Estimated by a model fitted to DFT

| Formula | Functional | Remark | W_sep [J m⁻²] |
|---|---|---|---|
| TaB (001) on top of CuGaTe2 (103) | ML-r2SCAN+rVV10 | this method failed a lab check: work of separation | 2.24 |